Neural-network predictions for materials that may not exist (not simulated directly).

ML-r²SCAN run on BaRh4O8 (space group R-3m) finished: fraction of daylight transmitted by a 10-nm-thick film = 84.7 %
ML-r²SCAN run on Mg2PtAuGe4 (space group Amm2) finished: fraction of daylight transmitted by a 10-nm-thick film = 19.1 %
ML-r²SCAN run on CoAuSn2 (space group Imm2) finished: fraction of daylight transmitted by a 10-nm-thick film = 18.3 %
ML-r²SCAN run on La2Pd3Zn4 (space group C2/m) finished: fraction of daylight transmitted by a 10-nm-thick film = 30.9 %